Crystal & Space group & Method & Remark & Result \\
\hline
Al2InGaNi4O10 & P1 & ML-r2SCAN+U & without LO-TO splitting & top optical phonon 725 cm-1 \\
Zn2Mn3O8 & No. 31 & ML-r2SCAN+U & - & hole mass 5 m_e \\
germanium-silicon-sulfur glass (38 at.% Ge, 23 at.% Si and 39 at.% S) & - & ML-r2SCAN+D3 & a learned potential made the glass & formation energy -0.2 eV/atom \\
silicon-tellurium-sulfur glass (18 at.% Si, 52 at.% Te and 30 at.% S) & - & ML-r2SCAN+rVV10 & a learned potential made the glass & formation energy -0.2 eV/atom \\